A fitted model's guesses for materials that may not exist:

When tetragonal Mo5Ge3(101) on top of tetragonal HfH2(101) is calculated with ML-r2SCAN+rVV10, the contact potential difference is 0.68 eV.